Estimates for ideal, clean interfaces

| Compound | Theory | Remark | Result |
|---|---|---|---|
| film of Imma MgB$_{7}$(011) on Fm$\bar{3}$m PbSe(110) | ML-r2SCAN+rVV10 | - | work per unit area to separate the interface into two free surfaces 1.4 J/m² |
| P6222 NbGe2(10-10) on P4/mmm NbIr(100) | ML-r2SCAN+rVV10 | - | work per unit area to separate the interface into two free surfaces 4.54 J/m² |
| P42/mnm MoO2(101) on Pm-3m Ni3Si(111) | ML-r2SCAN+rVV10 | - | work per unit area to separate the interface into two free surfaces 2.19 J/m² |
| film of Pnma NiGe(101) on Fm$\bar{3}$m Ac(100) | ML-r2SCAN+rVV10 | - | work per unit area to separate the interface into two free surfaces 2.7 J/m² |
| film of Pna2$_{1}$ MgSiN$_{2}$(100) on I4/mmm Ba$_{2}$ZrS$_{4}$(001) | ML-r2SCAN+rVV10 | - | work per unit area to separate the interface into two free surfaces 1.35 J/m² |
| Ag(001) on YB$_{6}$(111) | ML-r2SCAN+rVV10 | this method has passed no lab check, and failed one on pairs that react | reversible work per unit area to separate the interface into two free surfaces 1.45 J/m² |
| film of P6$_{3}$/mmc Co(10$\bar{1}$1) on P6$_{3}$22 Ni$_{3}$N(11$\bar{2}$1) | ML-r2SCAN+rVV10 | - | work per unit area to separate the interface into two free surfaces 3.75 J/m² |
| film of Pnma LaScO$_{3}$(001) on Pnma PbBi$_{2}$S$_{4}$(001) | ML-r2SCAN+rVV10 | - | work per unit area to separate the interface into two free surfaces 0.92 J/m² |